ruthenium silicide (RuSi) (space group No. 221) by ML-PBEsol -> ρ(300 K) 4.2 μΩ cm
W0.73Sn0.27Ox glass by ML-r2SCAN (remark: a learned potential made the glass) -> zero-frequency dielectric constant 11
I4/mcm Hf2Si(101) on R-3 ZnSnF6(01-12) by ML-r²SCAN+rVV10 with HSE06 band edges (remark: this method failed a lab check) -> barrier height ΦBn 0.2 eV
interface of β-(AlxGa1−x)2O3 (x = 0.625) with β-(AlxGa1−x)2O3 (x = 0.75) on β-Ga2O3(001) by an ML model of a dielectric-dependent hybrid + spin-orbit coupling (remark: this method failed a lab check) -> conduction band step from β-Al1.25Ga0.75O3 to β-Al1.5Ga0.5O3 0.2 eV